To the reader: each result here is what a machine-learned model estimates the named functional would give, not a calculation or measurement. Some random noise has been added.

Note that the ML-predicted r2SCAN best-site segregation energy for the NbNi3 (relaxed from COD 1522733)/Si(111) interface with S at a site normally held by Si (remark: an idealized interface) is -2.0 eV.
Within ML-predicted r2SCAN, the interface segregation energy for substitutional Be at the interface that Si(001) forms with NbC (rock salt) (remark: an idealized interface) comes to -1.7 eV.
The short answer is that the ML-predicted HSE06 binding energy (neutral pair relative to its separate neutral parts, positive if bound) for Ca at a site normally held by Ge as a nearest neighbour of In substituting for Ge in GeO2 (P3121) is 2.25 eV.
The ML-predicted HSE06 data give the defect-pair binding energy for the 1NN complex of a single Ca atom replacing Si with the Na_Ge substitutional defect in SiGe, ordered as zinc blende (the real alloy is random) (remark: all defects neutral) as about 2.8 eV.
Based on ML-predicted HSE06, the binding energy for Br at a site normally held by Ge adjacent to a single Co interstitial in SiGe (F-43m) (remark: all defects neutral) is estimated at 2.00 eV.
For interstitial Cr immediately neighbouring one Pd atom in place of a host Sn atom in SnO (P4/nmm), the ML-predicted HSE06 neutral-pair binding energy is about 2.87 eV.
What does ML-predicted r2SCAN give for the dopant segregation energy of the Sc_i defect where Pt3Si meets SiGe(110) (remark: an idealized interface)? -2.95 eV.
At the ML-predicted r2SCAN level, the interfacial dopant segregation energy for an interstitial Au atom at the junction of Cd and Si(111) (remark: an idealized interface) is -3.31 eV.
Note that the ML-predicted r2SCAN+rVV10 relaxed separation energy per unit area for the Ga(010)/CrB-type TaB(111) interface with 11.7 atoms/nm² of F (remark: this method has passed no lab check, and failed one on pairs that react) is about 1.19 J/m².
[ML-predicted r2SCAN] The interfacial work of separation (both surfaces relaxed, impurity retained by the one that binds it more strongly) for Sb(0001) deposited over S at 6.4 atoms per nm² on WO2(111) (tugarinovite structure) (remark: not checked against measurements) is 0.0 J/m².
According to ML-predicted HSE06, the pairwise binding energy for As on the Mo sublattice directly beside a single P atom replacing Mo in monolayer MoS2 (remark: all defects neutral) equals 1.1 eV.
Turning to the Ag_i defect at the buried interface of IrGe (MnP type)-covered Ge(110) (remark: an idealized interface), the ML-predicted r2SCAN segregation energy per dopant atom amounts to -1.9 eV.
Checked the ML-predicted r2SCAN relaxed film-substrate work of separation for Ag(001)/rock salt-type TiC(001) with 10.7 C atoms per square nanometre between film and substrate (remark: not checked against measurements) and got 1.45 J/m².
In this work, the binding energy (neutral pair relative to its separate neutral parts, positive if bound) for the Ni-on-Si substitution immediately neighbouring Ta at an interstitial site in silicon at the ML-predicted HSE06 level is 2.46 eV.
